Crystal & Space group & Theory & Remark & Result \\
\hline
Fe2MoO6 & I41md & ML-r2SCAN+U & - & conduction-band effective mass 3.3 m_e \\
Al$_{2}$LaN$_{3}$ & Cmc2$_{1}$, no. 36 & ML-DFT (r2SCAN) & - & B$_{0}$ 158 GPa \\
AlGaN (Al content 75%)–InAlN (In content 6.25%) heterointerface on a (0001) ZnO substrate & - & ML-HSE06 + spin-orbit coupling & this method failed a lab check & conduction band offset (In$_{0.0625}$Al$_{0.9375}$N relative to Al$_{0.75}$Ga$_{0.25}$N) 0.10 eV \\
Yb2Ti3MoRu2 & R3 & ML-DFT (r2SCAN) & - & plasma energy ħω_p 2.31 eV \\